Estimates for ideal, clean interfaces

At the surrogate r2SCAN+rVV10 level, tetragonal cobalt distannide (100) covered by tetragonal Mn$_{2}$Au (110) shows a separation work of 1.7 J/m^2.

At the surrogate r2SCAN+rVV10 level, a film of cobalt (0001) on sodium fluoride (110) (remark: this method failed a lab check: a work of adhesion's change between two substrates) shows an ideal work of separation (W$_{sep}$) of 0.5 J/m^2.

According to surrogate r2SCAN+rVV10, V(110) on V2O5(001) (shcherbinaite structure) (remark: this method failed a lab check: a work of adhesion's change between two substrates) has an ideal work of separation (W$_{sep}$) of 3.8 J/m^2.

At the surrogate r2SCAN+rVV10 level, hexagonal tungsten diselenide (0001) covered by orthorhombic strontium stannate (010) shows a separation work of 0.5 J/m^2.